Estimates from a network trained on simulations for real and hypothetical materials.

[ML-r2SCAN with hybrid band edges] amorphous Sc0.7Er0.3S1.5 on Si (remark: a learned potential made the glass; this method failed a lab check; 4f levels left out): conduction band offset (Sc0.7Er0.3S1.5 minus Si) = 1.0 eV
[ML-r2SCAN with hybrid band edges] amorphous La0.9Sc0.1O1.5 on monolayer MoSe2 (remark: a learned potential made the glass; this method failed a lab check): conduction band offset (La0.9Sc0.1O1.5 minus MoSe2) = 3.4 eV
[ML-r2SCAN with hybrid band edges] a-P2Sn2O9–4H-SiC interface (remark: a learned potential made the glass; this method failed a lab check): conduction band offset (P2Sn2O9 minus 4H-SiC) = 0.3 eV
[ML-r2SCAN with hybrid band edges] amorphous Zn0.6Y0.4O1.2 on SiGe3 (remark: a learned potential made the glass; this method failed a lab check): conduction band offset (Zn0.6Y0.4O1.2 minus SiGe3) = 0.9 eV